Crystal; Space group; System; Theory; Remark; Result
amorphous In86Mg14 oxide; -; -; ML-r2SCAN; a learned potential made the glass; static relative permittivity ε_r 15.3
NbIr on Ge(111); -; -; ML-r2SCAN; -; interface energy 0.70 J m-2
Y2CaS4; P-43m, No. 215; at 300 K; ML-r2SCAN; -; monoisotopic lattice thermal conductivity 3.2 W/(m K)
glassy As-S-Si-Se (35 at.% S, 15 at.% Si and 13 at.% Se, balance As); -; -; ML-HSE06; a learned potential made the glass; estimated band gap excluding tail states 2.55 eV
Y2Pd2Pt4P; I4/mmm, No. 139; neutral V(Y) center, Y-rich; ML-r2SCAN; -; energy of formation 4.43 eV
CdCaCuO3; C2/m, No. 12; at 300 K; ML-r2SCAN; -; monoisotopic lattice thermal conductivity 6.4 W/(m K)
glassy S-As (48 at.% As, balance S); -; -; ML-r²SCAN+rVV10; a learned potential made the glass; tensile modulus 15.5 GPa
Ba4BiSbTe(201) slab; P41212, No. 92; -; an ML model of the study of adsorption in HSE06 (starting from r²SCAN's structures); -; adsorption energy E_ads of H at the HSE06 level 0.12 eV
film of Ni3Hf on a-ZrO2; -; -; ML-r2SCAN; a learned potential made the glass; unrelaxed W_ad 2.85 J m-2
Na(110) on CaMoO4(112) (scheelite structure); -; -; ML-r²SCAN+rVV10; this method failed a lab check; work of separation 0.75 J m-2
glassy SiTiON (26.3 at.% Si, 9.2 at.% Ti, 51.6 at.% O and 12.9 at.% N); -; -; ML-r2SCAN; a learned potential made the glass; estimated electronic gap counting tail states 2.17 eV
stannic sulfide (SnS2); R-3m, No. 166; Ir(Sn) center; ML-HSE06; further charges may be stable; E(0/-1) - E_VBM 1.56 eV